Machine-learning estimates, not calculations

According to ML-estimated DFT-HSE06, interstitial Mn next to interstitial N in monoclinic HfO2 [P21/c] (remark: shallow levels aren't counted) has an E(+6/+5) - E_VBM of 1.05 eV.